Rough figures, taken from calculations and perturbed at random

approximate HSE06 gives a complex of a F_O substitution and substitutional silicon on the hafnium sublattice in HfZrO4 (space group Pc) (an ordered alloy) a neutral binding energy of 0.96 eV.
approximate HSE06 gives interstitial Ga and a single N atom replacing O side by side in β-Ga2O3 (remark: N_O–Ga_i(+4) may not be converged) an association energy for N_O(+1) + Ga_i(+3) → N_O–Ga_i(+4) of -0.55 eV.
approximate HSE06 gives the Ba-on-Hf substitution in the first coordination shell of the Sn_Hf substitutional defect in monoclinic HfO2 a reaction energy gain for Ba_Hf(-2) + Sn_Hf(0) → Ba_Hf–Sn_Hf(-2) of 0.17 eV.
approximate HSE06 predicts that one O atom in an interstitial position adjacent to the Mg-on-Si substitution in 4H-SiC (space group P63mc) has a charge-conserving binding energy for Mg_Si(0) + O_i(0) → Mg_Si–O_i(0) of 1.84 eV.
approximate HSE06 gives Al on Si's site next to interstitial Cu in diamond cubic Si (space group Fd-3m) a binding energy (positive if they attract) (Fermi level at the valence band's top) of 0.78 eV.
approximate HSE06 gives a single Ge atom replacing Ga immediately neighbouring the H_i defect in alpha-GaN an energy released by the reaction Ge_Ga(+1) + H_i(+1) → Ge_Ga–H_i(+2) of -0.6 eV.